| formula | method | remark | density [g/cm³] |
|---|---|---|---|
| amorphous Mo91Al9 oxynitride with 12% N | ML-r2SCAN+rVV10 | a learned potential made the glass | 4.83 |
| Co67Ge5Nb19Si9 glass | ML-r2SCAN | a learned potential made the glass | 8.52 |